Values estimated by a neural network for possibly hypothetical materials (not simulated directly).

Calculations on Mn (Im-3m) with ML-r²SCAN yield an interband ε2 (0.5 eV) of 11.8.
Calculations on Sc2Al27In4Bi3 (P4/mmm) with ML-r²SCAN yield an interband ε2 (0.5 eV) of 201.
Calculations on Pt6Au5Ba (Immm) with ML-r²SCAN yield an interband ε2 (0.5 eV) of 66.
With ML-r²SCAN, we obtain for La10Rh4C3 (I4/mmm) an interband ε2 (0.5 eV) of 54.